Estimates, from a fitted model

For each compound: ML-estimated highest zone-centre phonon frequency [cm⁻¹]; ML-estimated shear modulus [GPa]
C2N2S2Te: 2203 7.0
ZrBr2.86Cl0.01: 270 9.3
ZrSnTe4: 218 17.1
Ca2MnW0.9Cr0.1O6 (P21/c, monoclinic): 810 69
Ba2InSbPb3O12: 711 45.3
ScMn5.97Fe0.03: 320 65
Pr3Si2Ru3Se6O7: 830 37.9
PbZr0.66Ti0.34O3: 767 43.6
Li2Ti5O3: 540 78
PH4BrO4: 3374 11.4
LiNO2: 1378 14.8
Na(FeP3)4: 514 107
MgI1.9Br0.1: 271 10.1
Ca3K (Imm2, orthorhombic): 161 5.0
Sr2MnOsO6: 723 54
SmAg3S3: 286 20.5
Al2Re: 408 119
Tb2S5Pt: 372 42.8
CrSeBr: 294 16.7
Hf2P2Se5S: 489 18.5
WCl (C2/m, monoclinic): 334 18.2
Fe0.93Cr0.07As2: 348 108
TiO(ClO3)2: 1156 16.6
Ta2O2F3: 753 59